titanium disulfide/α-In2Se3 monolayer (octahedral indium down)
functional: ML-r2SCAN+rVV10
rigid work of separation: 0.25 J m⁻²

zirconium carbide (100)/zirconium disulfide monolayer
functional: ML-r2SCAN+rVV10
rigid work of separation: 0.90 J m⁻²

rhodium ditelluride/α-In2Se3 monolayer (tetrahedral indium down)
functional: ML-r2SCAN+rVV10
rigid work of separation: 0.28 J m⁻²

monolayer PtS2 on CoSi2(110)
functional: ML-r2SCAN+rVV10
rigid work of separation: 1.09 J m⁻²